Estimates, from a fitted model

For each compound: ML-estimated bandgap [eV]; ML-estimated highest zone-centre phonon frequency [cm⁻¹]
SnHg7P4I6: 1.54, 370
Sn₃BaCs₄Se₉: 2.09, 260
Ga₀.₇Sb₁.₃Te₀.₀₆: 0.65, 220
KIn3Sb2Te2: 0.81, 190
BaCa₀.₉₅CdSb₂Sr₀.₀₅: 0.75, 190
MgSn₂As₂O₁₀: 4.06, 930
CuInSe₁.₉₄S₀.₀₆: 0.99, 260
O2LiN: 3.13, 1400
HfBa₄N₄: 1.50, 600
AgYSiSe₀.₀₄S₃.₉₆: 3.07, 540
PbI₀.₁₂Te₀.₄₈Se₀.₃₅S₀.₀₅: 0.41, 79
InBa₂GdS₅: 2.90, 360
Sb₀.₉As₀.₁PSI₈: 1.74, 420
RbNa₈B₂₁O₃₆: 4.77, 1600
CuPS: 1.25, 490
Ca₀.₉₄Mn₀.₀₆As: 0.95, 290